ML estimates (not calculations).

crystal & symmetry & case & method & remark & result \\
\hline
gallium antimonide/InAlAs (In fraction 0.5625) interface, pseudomorphic on GaAs(001) & - & - & ML-HSE06+SOC & this method failed a lab check & conduction-band edge of In0.5625Al0.4375As above that of GaSb -0.1 eV \\
orthorhombic AuYCuO3 & Cmcm, No. 63 & - & ML-r2SCAN+rVV10 & - & ε(0) 12 \\
KGeB3 & R-3m & - & ML-r²SCAN & - & E_f -0.1 eV per atom \\
Ti5NbBi6 & C2/m & - & ML-r²SCAN & - & E_f -0.2 eV per atom \\
VZn3/AlGaN2(000-1) stack & - & - & ML-r2SCAN with HSE06 band edges & this method failed a lab check & φBn 2.6 eV \\
monoclinic ordered Sr1.5Ca0.5SiO4 & C2/c, No. 15 & - & ML-r2SCAN, quasi-harmonic to first order & - & average linear CTE at 300 K (r2SCAN) 12 10⁻⁶/K \\
orthorhombic Ca8Mg3NiO12 & Pmm2, No. 25 & (100)-oriented surface & ML-r²SCAN & - & surface formation energy 0.8 J m⁻² \\
tetragonal TiCa2O4 & P4_122, No. 91 & - & ML-r²SCAN & - & E_f -3.3 eV per atom \\